crystal, space group, functional, atomic volume [Å3/atom]
Tl3TiNp6K9S20, Cc, ML-r2SCAN+rVV10, 27.5